crystal	symmetry	functional	high-frequency dielectric constant ε∞
barium iridium oxide (Ba3IrO6)	No. 194	ML-r2SCANh	4.7